We used a machine-learned model to estimate what the named method would give for every value below; these are not calculations or measurements. Some random noise has been added.

For a monovacancy with two Se and one Al substituted in its first shell in Ge, the ML-estimated HSE06 overall cluster binding energy (all species neutral, positive when more stable than the fully separated parts) is 4.83 eV.
Turning to an interface between Pt2Sn3 and Si(001) containing substitutional Se (remark: an idealized interface), the ML-estimated r2SCAN bulk-to-interface transfer energy (dopant energy at the best interface site minus that in the semiconductor) amounts to -1.7 eV.
If ML-estimated r2SCAN is used for the Ru interstitial sitting between the K film and the Si(001) surface (remark: an idealized interface), the resulting interfacial segregation energy is about -0.62 eV.
At the ML-estimated r2SCAN+rVV10 level, the relaxed separation work for MgTiO3(10-14) (ilmenite structure) coated with Nb(110), with an amount of H equivalent to 0.89 ML at the boundary (remark: this method failed a lab check: a work of adhesion's change between two substrates) is about 1.20 J/m2.
In this work, the relaxed adhesion energy (work per area to split the interface, minimized over which surface keeps the impurity) for Sb(0001) bonded to wurtzite-type ZnO(10-10) with 5.0 B atoms per square nanometre in between (remark: this method failed a lab check: a work of adhesion's change between two substrates) at the ML-estimated r2SCAN+rVV10 level is 0.72 J/m².
For one Cl atom in place of a host O atom and interstitial B on neighbouring sites in SnO2 (remark: all defects neutral), the ML-estimated HSE06 pair binding energy is -0.7 eV.
For Sb at a site normally held by Te and Ta at an interstitial site side by side in zinc-blende CdTe, ML-estimated HSE06 gives the neutral complex binding energy as about 2.5 eV.
Evaluating the segregation energy (best interface site versus semiconductor bulk, negative values favour pile-up) for an interstitial N atom at the Co/SiGe(110) interface (remark: an idealized interface) with ML-estimated r2SCAN gives -0.8 eV.
Note on one Li atom in an interstitial position as a nearest neighbour of P substituting for O in monoclinic ZrO2: defect binding energy (pair and separate parts all uncharged, positive means bound) with ML-estimated HSE06 is 2.6 eV.
When interstitial Hf at the interface between YGe (CrB type) and Si(111) (remark: an idealized interface) is treated with ML-estimated r2SCAN, the dopant segregation energy is -1.7 eV.
With exchange and correlation described by ML-estimated HSE06, the pair dissociation energy (energy needed to split the neutral pair into isolated neutral defects) for a defect pair in ZnSe with Ru at a site normally held by Zn next to Te on the Se sublattice is 0.9 eV.
For a vacancy with one N and two Te on neighbouring lattice sites in silicon, the total neutral-cluster binding energy expected from ML-estimated HSE06 is 8.2 eV.
The work of adhesion (energy per area to part the interface into relaxed surfaces, leaving the impurity where the energy is lower) for the Cu(111)/LiNbO3(11-20) (lithium niobate structure) interface with 1/3 ML of Si (remark: not checked against measurements), according to ML-estimated r2SCAN, is 0.9 J/m².
In the ML-estimated HSE06 description of a vacancy decorated with one Zn and three Al on adjacent substitutional sites in silicon (remark: all defects neutral), the cumulative binding energy is about 5.42 eV.
Turning to Ti(0001) in contact with CaF2(111) (fluorite structure) across an interface containing Cl at a dose of 4.5e14 cm^-2 (remark: this method failed a lab check: a work of adhesion's change between two substrates), the ML-estimated r2SCAN+rVV10 work of separation amounts to 0.5 J/m2.
